Provenance: each value below was estimated by a machine-learned model emulating the named method, and none was calculated or measured. Some random noise has been added.

The ML-estimated DFT-r2SCAN prediction for the dopant segregation energy (best interface site relative to the semiconductor interior, negative if the interface is preferred) of the NbIr/SiGe(001) heterointerface hosting one Sn atom in place of a host Si atom (remark: an idealized interface) is 0.1 eV.
[ML-estimated DFT-r2SCAN] The segregation energy (energy change on moving the dopant from inside the semiconductor to its most stable interface site) for Au at an interstitial site at the buried interface of NbH2-covered Si(110) (remark: an idealized interface) is about -2.6 eV.
The table lists the ML-estimated DFT-HSE06 binding energy for neutral pair from neutral constituents (positive means attraction) for the Fe$_{i}$-Ni$_{Si}$ associate in diamond cubic Si as 1.9 eV.
The ML-estimated DFT-HSE06 binding energy (positive if they attract) (between neutral defects) for the tellurium–fluorine complex (Te_O–F_i) in tetragonal tin(II) oxide is -0.02 eV.
